# Learned estimates of DFT results (not calculations)

We ran ML-DFT-r2SCAN on NaZn6Ga2AgO10 (#31) and found that its static dielectric constant is 9.8. We ran ML-r²SCANh on Zn2Ga2O5 (#15) and found that its static dielectric constant is 9.5. We ran ML-DFT-r2SCAN on ordered Mg0.5Zn0.5S (#33) and found that its static dielectric constant is 7.3. When lacunar spinel AlMo4S8 (#216) is calculated with ML-r²SCAN and HSE06, the static dielectric constant is 10.6.